Crystal & Symmetry & Method & Result \\
\hline
BaCrTeO5F2 & P21/c & ML-r2SCAN shifted to the HSE06 gap & zero-frequency electronic birefringence Δn(0) 0.130 \\
YAg$_{6}$Zn$_{6}$ & No. 71 & ML-r²SCAN & DOS at E$_{F}$ 0.360 per eV per atom \\